formula	space group	system	method	result
InLaY$_2$(001) slab	P4/mmm	-	an ML model of the study of adsorption in HSE06+D4 (starting from r2SCAN+rVV10's structures)	adsorption energy E$_{ads}$ of CO calculated using HSE06 with the D4 dispersion correction -3.35 eV
Ti(10$\bar{1}$1) slab	P6$_3$/mmc	-	ML-r²SCAN	ΔE_N* (r2SCAN) -3.88 eV
IrNiSi(112) slab	Pnma	-	an ML model of the study of adsorption in HSE06+D4 (starting from r2SCAN's structures)	ΔE$_{ads}$ of H (HSE06-D4) -0.91 eV
B$_2$CoIr$_5$Mg$_2$(100) slab	P4/mbm	-	ML-RPBE	ΔE_S (RPBE) -2.22 eV
Mn3Ni4Al	I4/mmm	(321) surface	ML-RPBE	E$_{ads}$ of OH (RPBE) -0.66 eV
Au$_2$Se$_2$Y$_7$(100) slab	Imm2	-	ML-r²SCAN	ΔE_F* (r2SCAN) -3.64 eV
Bi$_2$Mg$_9$O$_{13}$(001) slab	C2/m	-	ML-RPBE	ΔE_O (RPBE) 2.66 eV
IrNiO$_6$V$_2$(11$\bar{2}$) slab	P2$_1$/c	-	ML-RPBE	ΔE_N (RPBE) 0.10 eV
Rh2InGa	P4/mmm	(101) surface	ML-RPBE	ΔE_N (RPBE) 1.05 eV
Mg$_3$Te$_4$Zn(111) slab	P$\bar{4}$3m	-	an ML model of the study of adsorption in HSE06+D4 (starting from r2SCAN+rVV10's structures)	ΔE$_{ads}$ of O (HSE06-D4) 0.67 eV
CeY2Mg6Al3Ni	P3m1	(0001) surface	an ML model of the study of adsorption in HSE06 (starting from r2SCAN+rVV10's structures)	adsorption energy E$_{ads}$ of CO calculated with the HSE06 hybrid functional -1.46 eV
heazlewoodite (Ni$_3$S$_2$)	-	(10$\bar{1}$4)-oriented surface	ML-r²SCAN	ΔE_H* (r2SCAN) 0.05 eV
Ag$_2$La(110) slab	I4/mmm	-	an ML model of the study of adsorption in HSE06 (starting from r2SCAN's structures)	hybrid-DFT (HSE06) adsorption energy for *H -0.35 eV
olivine AsLiNiO$_4$(101) slab	-	-	ML-r²SCAN	ΔE_O* (r2SCAN) 3.04 eV
GeHf$_3$N$_2$(11$\bar{2}$3) slab	P6$_3$/mmc	-	ML-RPBE	ΔE_N (RPBE) -1.48 eV
Ca5Al2As6	Pbam	(100) surface	an ML model of the study of adsorption in HSE06 (starting from r2SCAN's structures)	adsorption energy E$_{ads}$ of CO calculated with the HSE06 hybrid functional -0.54 eV